This document contains no calculations or measurements, only machine-learned estimates of what each named method would give. Some random noise has been added.

With the ML-estimated HSE06 functional, the pairwise binding energy for monolayer MoS2 with substitutional W on the Mo site sitting right next to the Ru adatom (remark: all defects neutral) works out to 1.4 eV.
ML-estimated r2SCAN+rVV10 puts the work of adhesion (energy per area to part the interface into relaxed surfaces, leaving the impurity where the energy is lower) for Y2SiO5(001) (X2 oxyorthosilicate structure) covered first with O at a coverage of 1/3 ML and then with Pb(001) (remark: this method failed a lab check: a work of adhesion's change between two substrates) at about 1.2 J/m².
We report the ML-estimated HSE06 neutral-state binding energy for a pair of adjacent defects in AlAs (F-43m) comprising a single Sc interstitial and interstitial H as 1.82 eV.
Applied to the Cl_O substitutional defect next to one Al atom in place of a host Sn atom in rutile SnO2, ML-estimated HSE06 gives the association energy (energy released on pairing, with all species neutral) as 3.2 eV.
ML-estimated HSE06 puts the association energy (energy released on pairing, with all species neutral) for the Al_Hf substitutional defect directly beside Te occupying one O site in monoclinic HfO2 at about 2.07 eV.
For substitutional Te on the O site next to an extra F atom between lattice sites in SnO (P4/nmm) (remark: all defects neutral), the defect-pair binding energy at the ML-estimated HSE06 level of theory is 0.14 eV.
ML-estimated r2SCAN segregation energy per atom (most stable interface position minus a position inside the semiconductor) for a single Mn interstitial at the interface between Mo3Si and Si(111) (remark: an idealized interface): -1.69 eV.
We report the ML-estimated r2SCAN work of adhesion (energy per area to part the interface into relaxed surfaces, leaving the impurity where the energy is lower) for the Rh(001)/corundum-type Al2O3(0001) interface after the addition of N at an areal density of 11.2 nm^-2 (remark: not checked against measurements) as 0.72 J/m2.
For a system consisting of an extra W atom between lattice sites at the boundary between Si(001) and a film of BaSi (relaxed from COD 2311051) (remark: an idealized interface), the ML-estimated r2SCAN minimum segregation energy (interface minus semiconductor interior, at the most favourable site) is about -1.28 eV.
At the ML-estimated HSE06 level, the association energy (energy released on pairing, with all species neutral) for a single Co interstitial and the H_i defect side by side in monoclinic ZrO2 is 0.7 eV.
The minimum segregation energy (interface minus semiconductor interior, at the most favourable site) obtained with ML-estimated r2SCAN for the Na interstitial at the interface that Ge(001) forms with Er3Si5 (remark: an idealized interface) is -0.47 eV.
In this work, the pairing energy (isolated neutral defects minus neutral pair, positive if bound) for the Cu_Ti substitutional defect and one Na atom in place of a host Sr atom in adjacent positions in the tetragonal SrTiO3 lattice at the ML-estimated HSE06 level is about -0.1 eV.
Using ML-estimated HSE06, we find that the complex binding energy (sum of the two neutral formation energies minus that of the neutral pair) for interstitial F in the first coordination shell of a single Au atom replacing Si in SiGe, ordered as zinc blende (the real alloy is random) is about 0.7 eV.
The short answer is that the ML-estimated r2SCAN+rVV10 relaxed work of separation for Nb(110) deposited over 7.5e14 atoms/cm² of B on fluorite-type BaF2(110) (remark: this method failed a lab check: a work of adhesion's change between two substrates) is 0.76 J/m2.
The ML-estimated r2SCAN number for the bulk-to-interface transfer energy (dopant energy at the best interface site minus that in the semiconductor) of Ge on the Si sublattice at the interface between CuAl and Si(111) (remark: an idealized interface) is -0.2 eV.
